Task: estimate the ML-HSE result for GaZnMgAgO4 (space group R-3).
Answer: estimated band gap 2.37 eV

Task: estimate the ML-r2SCAN+rVV10 with HSE06 band edges result for a film of CoAl(110) on ZnTiO3(0001).
Answer: electron barrier 1.64 eV

Task: estimate the ML-r²SCAN result for the (001) surface of Sr2Se2O5 (space group P2_1/m).
Answer: surface energy 0.33 J/m²

Q: What does ML-r2SCAN+rVV10 with HSE06 band edges give for a film of Sn(100) on BaO-terminated BaSnO3(001)?
A: The electron barrier is -0.44 eV.

Task: estimate the ML-r2SCAN+rVV10 result for a-Al6Ga23S4Se67 (remark: a learned potential made the glass).
Answer: formation energy -0.42 eV/atom

Q: What does ML-r2SCAN+rVV10 with HSE06 band edges give for orthorhombic MgB4(101) with an A15 Nb3Te(100) overlayer, lattice match 2 (remark: this method failed a lab check)?
A: The electron barrier is 0.79 eV.

Task: estimate the ML-r²SCAN result for Ag7CuGaMg3Hf2 (space group Pmmn).
Answer: resistivity at 300 K 22.7 μΩ cm

Q: What does ML-r2SCAN with HSE06 band edges give for ScGe on Cd2SeTe(110) (remark: this method failed a lab check)?
A: The electron barrier is -0.29 eV.

Q: What does ML-r²SCAN give for Fe3MnO2N3 (space group P3m1)?
A: The shear modulus is 36.8 GPa.

Q: What does ML-r²SCAN give for YI3O9 (space group P2_1/c)?
A: The mean electron effective mass is 2.29 electron masses.

Task: estimate the ML-r2SCAN+rVV10 with HSE06 band edges result for the 1L ZrNCl/TaSe2 interface (remark: this method failed a lab check).
Answer: electron barrier 0.99 eV

Task: estimate the ML-r²SCAN result for Li2B6O9F2 (space group Cmm2).
Answer: hole mass 6.6 m_e